Crystal; Method; Remark; Valence offset (film less substrate) [eV]
P21/c BaO2H2(001) on P-4m2 CdZnTe2(112) [zincblende (110)]; ML-r2SCAN+rVV10 with HSE06 band edges; -; -1.95
CuScO2(10-10)/In2Ge2O7(010) interface; ML-r2SCAN+rVV10 with HSE06 band edges; -; 2.38
P-3m1 BaMg2P2(0001) on Pnma BaCeO3(010); ML-r2SCAN+rVV10 with HSE06 band edges; -; 2.34
AlInP2(112) [zincblende (110)]/Ta3N5(110) interface; ML-r2SCAN+rVV10 with HSE06 band edges; -; 1.03
CaSnF6(01-12)/CaI2(0001) interface; ML-r2SCAN+rVV10 with HSE06 band edges; -; -4.57
LaYO3(110)/BaSi2O5(100) interface; ML-r2SCAN+rVV10 with HSE06 band edges; -; 1.88
P41212 TeO2(110) on P21 Te2O5(100); ML-r2SCAN+rVV10 with HSE06 band edges; -; 1.24
ThCl4(100)/NdSF(001) interface; ML-r2SCAN+rVV10 with HSE06 band edges; 4f levels left out; -1.59
Cmcm CaPtO3(011) on Fd-3m C(111), fit 4; ML-r2SCAN+rVV10 with HSE06 band edges; -; 0.42
Lu2Si2O7(110)/tetragonal PbTiO3(100) interface; ML-r2SCAN+rVV10 with HSE06 band edges; -; -1.45
F-43m AlAs(100) on F-43m GaN(100); ML-r2SCAN+rVV10 with HSE06 band edges; -; 1.23
MgB7(010)/RbLaS2(0001) interface; ML-r2SCAN+rVV10 with HSE06 band edges; -; 0.45
CaIn2P2(10-10)/cubic CaSnO3(110) interface; ML-r2SCAN+rVV10 with HSE06 band edges; -; 3.70
MgS(100)/KMgF3(110) interface; ML-r2SCAN+rVV10 with HSE06 band edges; -; 5.02
monoclinic HfO2(111)/YCuO2(11-20) interface, coincidence cell 2; ML-r2SCAN+rVV10 with HSE06 band edges; -; -1.72
LaOBr(001)/SiO2(101) [P41212] interface; ML-r2SCAN+rVV10 with HSE06 band edges; -; 1.57
P4/nmm LaOF(100) on F-43m GaAs(110); ML-r2SCAN+rVV10 with HSE06 band edges; -; -3.38
LaVO4(010)/AlInP2(112) [zincblende (110)] interface; ML-r2SCAN+rVV10 with HSE06 band edges; -; -3.56
BaMoO4(101)/Ca2Ga2O5(010) interface; ML-r2SCAN+rVV10 with HSE06 band edges; -; -1.50
P42/nmc ZrO2(001) on I-42m Cu2WS4(001); ML-r2SCAN+rVV10 with HSE06 band edges; -; -2.16
cubic CdS(111)A/Si3Ge(210) [diamond structure (310)] interface, coincidence cell 2; ML-r2SCAN+rVV10 with HSE06 band edges; -; -1.57
PbTe(111)/CaMg2As2(0001) interface, coincidence cell 2; ML-r2SCAN+rVV10 with HSE06 band edges; -; -0.21
PbS(100)/GaS(0001) interface; ML-r2SCAN+rVV10 with HSE06 band edges; -; 1.69
Na2PtO2(011)/ZrSiO4(110) interface; ML-r2SCAN+rVV10 with HSE06 band edges; -; 4.32